Surrogate-model predictions

- 3C-SiC, Mn_C-V_C pair [-2]: ML-estimated HSE06 migration barrier 4.37 eV
- monoclinic HfO2 (P21/c), 1NN complex of one Nb atom in place of a host Hf atom with the Te-on-O substitution: ML-estimated HSE06 (remark: shallow levels aren't counted) -2/-3 level, VBM-referenced 5.57 eV